formula	space group	theory	plasma frequency [eV]
La2Rh4AuSn3	P-4m2	ML-r2SCAN	3.38